Calculated results with some random noise added

approximate HSE gives the magnesium–nitrogen complex (MgAl–NO) in theta-Al₂O₃ (space group C2/m) a binding energy (positive if they attract) (Mg_Al(-1) + N_O(-1) → Mg_Al–N_O(-2)) of -1.09 eV. approximate HSE gives the aluminum–titanium complex (AlHf–TiHf) in monoclinic ordered Hf₀.₅Zr₀.₅O₂ (space group Pc) (ordered alloy) (remark: Al_Hf–Ti_Hf can rearrange into a lower defect) a transition level above valence band (0/-1) of 1.11 eV. approximate r²SCAN gives interstitial germanium (Geᵢ) diffusion in hexagonal BN (neutral charge state, unpaired electrons: 2) a migration barrier (within the (0 0 1) plane) of 0.01 eV. approximate HSE gives the silver–gallium complex (AgZn–GaZn) in wurtzite OZn a binding energy (positive if they attract) (Fermi level at the valence band's top) of -0.03 eV. approximate HSE predicts that the carbon–vacancy complex (CN–VO) in orthorhombic N₂OSi₂ (space group Cmc2₁) has a binding energy (positive if they attract) (between neutral defects) of 0.54 eV. approximate HSE gives C on O's site next to N on O's site in beta-Ga2O3 (space group C2/m) a transition level below conduction band (+3/+1) of 1.34 eV. approximate HSE predicts that F on O's site next to F on O's site in rutile SnO2 (space group P42/mnm) has a binding energy (positive if they attract) (between neutral defects) of 0.19 eV. approximate HSE predicts that the magnesium–niobium complex (MgHf–NbHf) in m-HfO₂ has a binding energy (positive if they attract) (Mg_Hf(-2) + Nb_Hf(+1) → Mg_Hf–Nb_Hf(-1)) of 0.33 eV.